The following values are all machine-learning estimates of the named functional's results, rather than calculations or measurements. Some random noise has been added.

Question: For N at an interstitial site at the plane of contact between PtGe and Si(111) (remark: an idealized interface), what is the dopant segregation energy in ML-r2SCAN meta-GGA? Answer: about -0.5 eV.
Property: dopant segregation energy (positive if the dopant prefers the semiconductor interior to every interface site); system: the Sb_Si substitutional defect at the boundary between Si(110) and a film of Zr5Te4 (remark: an idealized interface); ML-r2SCAN meta-GGA value: about -0.8 eV.
When interstitial vanadium at the boundary between Si(111) and a film of BeAu (relaxed from COD 1510595) (remark: an idealized interface) is treated with ML-r2SCAN meta-GGA, the bulk-to-interface segregation energy is -2.3 eV.
Evaluating the segregation energy (best interface site versus semiconductor bulk, negative values favour pile-up) for Cr at an interstitial site at the boundary between Ge(001) and a film of RhGe (remark: an idealized interface) with ML-r2SCAN meta-GGA gives -2.43 eV.
As for Ge on the Si sublattice sitting between the YIn film and the Si(111) surface (remark: an idealized interface), the energy of segregation (dopant at the optimal interface site minus dopant in the semiconductor) with ML-r2SCAN meta-GGA comes out at 0.1 eV.
Entry for the YGe/Si(110) heterointerface hosting Zn substituting for Si (remark: an idealized interface): ML-r2SCAN meta-GGA segregation energy (negative when the best interface site is more stable than a site inside the semiconductor) = -1.83 eV.
This section concerns the Mo/Si(001) heterointerface hosting the Te_Si substitutional defect (remark: an idealized interface), whose dopant segregation energy in ML-r2SCAN meta-GGA is -1.0 eV.
